Si1−xGex (x = 0.875)–AlxGa1−xAs (x = 0.9375) heterointerface (substrate: Si0.78125Ge0.21875(001)) by ML-HSE06 with spin–orbit coupling (remark: this method failed a lab check) → VBM of the first layer relative to the second layer 1.07 eV
InAs–In0.4375Al0.5625As0.75P0.25 heterointerface (substrate: InP(001)) by ML-HSE06 with spin–orbit coupling (remark: this method failed a lab check) → VBM of the first layer relative to the second layer 0.47 eV